At the ML-hybrid DFT (HSE06) level, CuTiLu2O5 (space group Pmn2_1) shows an index of refraction (n) of 2.18. According to ML-hybrid DFT (HSE06), Pb2TiVO6 (space group Pmm2) has an index of refraction (n) of 2.32. According to ML-HSE06, on the structure from r2SCAN+U, of the electrons alone, at long wavelengths, TiMn2O5 (space group Pnma) has an index of refraction (n) of 2.30. According to ML-hybrid DFT (HSE06), La3NdS6 (space group P-3m1) has an index of refraction (n) of 2.38. At the ML-r2SCAN, of the electrons alone, at long wavelengths level, Ti6Hf9GeO32 (space group Imm2) shows an index of refraction (n) of 2.28. According to ML-hybrid DFT (HSE06), CsLuMo2O8 (space group P21) has an index of refraction (n) of 1.76. At the ML-DFT (r2SCAN) level, YSr2AsO6 (space group Fm-3m) shows an index of refraction (n) of 1.95. According to ML-DFT (r2SCAN), PdCdBi2O6 (space group P2_1/c) has an index of refraction (n) of 2.86. According to ML-r2SCAN and r2SCAN+rVV10, As2Mo3O11 (space group P-1) has an index of refraction (n) of 2.33. At the ML-r2SCAN and r2SCAN+rVV10 level, Th2SeS3 (space group P3m1) shows an index of refraction (n) of 2.70. According to ML-hybrid DFT (HSE06), C15TiO17 (space group Pmm2) has an index of refraction (n) of 1.662. At the ML-DFT (r2SCAN) level, ZnF2 (space group R-3m) shows an index of refraction (n) of 1.535. At the ML-PBEsol+U level, Ru7Ca2O18 (space group P-1) shows an index of refraction (n) of 3.85. According to ML-DFT (r2SCAN), ThH2S3O12 (space group P-1) has an index of refraction (n) of 1.648. According to ML-HSE06, of the electrons alone, at long wavelengths, Dy2MgO4 (space group Pnma) has an index of refraction (n) of 1.85. According to ML-hybrid DFT (HSE06), W2BeLi2O8 (space group P-1) has an index of refraction (n) of 1.95.